Estimates for ideal, clean interfaces

Crystal & Theory & Remark & Result \\
\hline
tetragonal TlInSe2(211) on top of rhombohedral RbSmO2(10-14) & surrogate r2SCAN+rVV10 & - & work per unit area to separate the interface into two free surfaces 0.7 J/m^2 \\
D022 NbGa3(101) on top of TiO2(101) (P42/mnm) & surrogate r2SCAN+rVV10 & this method failed a lab check: work of separation & work per unit area to separate the interface into two free surfaces 1.5 J/m^2 \\
face-centered cubic Ag(111) on top of cubic Mg2Sn(111) & surrogate r2SCAN+rVV10 & this method failed a lab check: work of separation & work per unit area to separate the interface into two free surfaces 1.3 J/m^2 \\
orthorhombic SrSn(111) on top of cubic BaSe(100) & surrogate r2SCAN+rVV10 & this method failed a lab check: work of separation & work per unit area to separate the interface into two free surfaces 0.5 J/m^2 \\
Pm-3n Mo3Ga(110) on I4/mcm Nb5Ge3(110) & surrogate r2SCAN+rVV10 & - & work per unit area to separate the interface into two free surfaces 5.1 J/m^2 \\
P63/mmc Os(10-10) on Pnma SrZnO2(001) & surrogate r2SCAN+rVV10 & this method failed a lab check: work of separation & work per unit area to separate the interface into two free surfaces 2 J/m^2 \\
hexagonal Mg(10-10) on top of cubic PtAl(110) & surrogate r2SCAN+rVV10 & - & work per unit area to separate the interface into two free surfaces 2.6 J/m^2 \\
cubic Cu3Au(100) on top of fcc Pd(110) & surrogate r2SCAN+rVV10 & - & work per unit area to separate the interface into two free surfaces 4 J/m^2 \\
B20 PdGa(111) on top of tetragonal CoPt(101) & surrogate r2SCAN+rVV10 & - & work per unit area to separate the interface into two free surfaces 3.1 J/m^2 \\
tetragonal BaCu2O2(100) on top of cubic ZnFe2O4(111) & surrogate r2SCAN+rVV10 & - & work per unit area to separate the interface into two free surfaces 1.3 J/m^2 \\
P21/m ZrTe3(10-1) on P213 RhSi(110) & surrogate r2SCAN+rVV10 & - & work per unit area to separate the interface into two free surfaces 1.1 J/m^2 \\
hexagonal Hf5Si3(0001) on top of rhombohedral YOF(01-12) & surrogate r2SCAN+rVV10 & this method failed a lab check: work of separation & work per unit area to separate the interface into two free surfaces 1.6 J/m^2 \\
orthorhombic TiSi(110) on top of face-centered cubic Ag(100) & surrogate r2SCAN+rVV10 & - & work per unit area to separate the interface into two free surfaces 2 J/m^2 \\
pyrite-type PdAs2(110) on top of L21 Co2MnSn(100) & surrogate r2SCAN+rVV10 & - & work per unit area to separate the interface into two free surfaces 3 J/m^2 \\
P4/mmm Sr2Nb5O9(001) on Fdd2 Sr3P4(110) & surrogate r2SCAN+rVV10 & this method failed a lab check: work of separation & work per unit area to separate the interface into two free surfaces 1.1 J/m^2 \\
Pm-3m TiTc(111) on Fm-3m CaF2(111) & surrogate r2SCAN+rVV10 & this method failed a lab check: work of separation & work per unit area to separate the interface into two free surfaces 0.7 J/m^2 \\
orthorhombic Cu2SnTe3(101) on top of rhombohedral Ge4As2Te7(0001) & surrogate r2SCAN+rVV10 & this method failed a lab check: work of separation & work per unit area to separate the interface into two free surfaces 0.5 J/m^2 \\
cubic Cu3Au(111) on top of trigonal NiTe2(0001) & surrogate r2SCAN+rVV10 & - & work per unit area to separate the interface into two free surfaces 1.2 J/m^2 \\
Pm-3m LiTl(110) on Pnma BaBr2(100) & surrogate r2SCAN+rVV10 & this method failed a lab check: work of separation & work per unit area to separate the interface into two free surfaces 0.5 J/m^2 \\
tetragonal MgF2(100) on top of cubic HfPdSn(110) & surrogate r2SCAN+rVV10 & - & work per unit area to separate the interface into two free surfaces 0.8 J/m^2 \\
orthorhombic Nb2B3(010) on top of fluorite-type PtIn2(111) & surrogate r2SCAN+rVV10 & - & work per unit area to separate the interface into two free surfaces 2.6 J/m^2 \\
film of Au(001) on Al-terminated V2AlC(0001) (211 MAX structure) & surrogate r2SCAN+rVV10 & this method has passed no lab check, and failed one on pairs that react & reversible work per unit area to separate the interface into two free surfaces 3.2 J/m^2 \\
zinc-blende BeTe(110) on top of α-CdP2(100) & surrogate r2SCAN+rVV10 & - & work per unit area to separate the interface into two free surfaces 0.7 J/m^2 \\
marcasite-type NiSb2(010) on top of fluorite-type HgF2(111) & surrogate r2SCAN+rVV10 & this method failed a lab check: work of separation & work per unit area to separate the interface into two free surfaces 1.4 J/m^2 \\
rutile IrO2(100) on top of tetragonal CuAlS2(101) & surrogate r2SCAN+rVV10 & this method failed a lab check: work of separation & work per unit area to separate the interface into two free surfaces 1.6 J/m^2 \\
I4/mcm CuAl2(101) on Pm-3m TbHg(110) & surrogate r2SCAN+rVV10 & - & work per unit area to separate the interface into two free surfaces 2.2 J/m^2 \\
orthorhombic Mg2SiO4(100) on top of monoclinic SrGa4O7(100) & surrogate r2SCAN+rVV10 & - & work per unit area to separate the interface into two free surfaces 1.8 J/m^2 \\
cubic GeTe(100) on top of cubic CsPbBr3(100) & surrogate r2SCAN+rVV10 & - & work per unit area to separate the interface into two free surfaces 0.4 J/m^2 \\
kesterite Cu2ZnSnS4(100) on top of pyroxene-type BiGaO3(001) & surrogate r2SCAN+rVV10 & - & work per unit area to separate the interface into two free surfaces 0.9 J/m^2 \\
orthorhombic V2B3(010) on top of post-perovskite CaPtO3(011) & surrogate r2SCAN+rVV10 & this method failed a lab check: work of separation & work per unit area to separate the interface into two free surfaces 4.8 J/m^2 \\
rhombohedral HgIn(01-12) on top of cubic TaIr3(111) & surrogate r2SCAN+rVV10 & - & work per unit area to separate the interface into two free surfaces 2.8 J/m^2 \\
trigonal SiTe2(0001) on top of tetragonal Ta3B2(110) & surrogate r2SCAN+rVV10 & - & work per unit area to separate the interface into two free surfaces 3 J/m^2 \\